Estimated by a model fitted to DFT

Formula, Method, Remark, Work of separation [J/m²]
Fe4N(111) covered by PtGe2(110), ML-predicted r2SCAN+rVV10, -, 2.93
Y3TaO7(010) covered by Cu2ZnSnS4(001), ML-predicted r2SCAN+rVV10, -, 1.29
Cu(001) on TiSi(210) (FeB structure), ML-predicted r2SCAN+rVV10, "this method has passed no lab check, and failed one on pairs that react", 3.18
I4/m Ti5Te4(100) on I4/mmm TiAl3(112), ML-predicted r2SCAN+rVV10, -, 0.97
Fm-3m Cu(100) on Pm-3n V3Sn(100), ML-predicted r2SCAN+rVV10, -, 3.27
R-3m CuInO2(01-12) on P63mc GaN(10-10), ML-predicted r2SCAN+rVV10, -, 1.45
YNbO4(010) covered by SnSb2Te4(0001), ML-predicted r2SCAN+rVV10, -, 0.27
ZrPtGe(100) covered by CoSn(10-10), ML-predicted r2SCAN+rVV10, -, 3.43
A15 W(100) covered by Ir(111), ML-predicted r2SCAN+rVV10, -, 6.26
Ba(110) bonded to WB(112), ML-predicted r2SCAN+rVV10, "this method has passed no lab check, and failed one on pairs that react", 2.09
GaSb(110) covered by TiSi2(021) [Cmcm], ML-predicted r2SCAN+rVV10, this method failed a lab check: work of separation, 1.08
Pm-3m YB6(111) on P63/mmc Ta4AlC3(0001), ML-predicted r2SCAN+rVV10, -, 3.5
P42/ncm AuBr(001) on P63/mmc YSF(10-10), ML-predicted r2SCAN+rVV10, -, 0.15
triclinic HfZrO4(110) [baddeleyite (110)] covered by Ti(10-11), ML-predicted r2SCAN+rVV10, this method failed a lab check: work of separation, 2.7
Ca2SnO4(010) covered by CdSnP2(101), ML-predicted r2SCAN+rVV10, -, 1.19
SnO(001) covered by CoSn2(100), ML-predicted r2SCAN+rVV10, this method failed a lab check: work of separation, 0.44
Ni(100) covered by Mo3B2(100), ML-predicted r2SCAN+rVV10, -, 4.83
NbTe4(100) covered by CaAg(010), ML-predicted r2SCAN+rVV10, -, 1.43
ScF3(110) covered by KI(110), ML-predicted r2SCAN+rVV10, -, 0.58
Ba2In2O5(100) covered by Si(100), ML-predicted r2SCAN+rVV10, -, 2.73
AuSn4(001) covered by Sc5Si3(0001), ML-predicted r2SCAN+rVV10, -, 2.27
MgAl2Se4(0001) covered by Sn(101), ML-predicted r2SCAN+rVV10, this method failed a lab check: work of separation, 0.26
MgF2(101) covered by MgB9N(10-11), ML-predicted r2SCAN+rVV10, -, 0.81
Bi(0001) bonded to PdSi(111), ML-predicted r2SCAN+rVV10, "this method has passed no lab check, and failed one on pairs that react", 1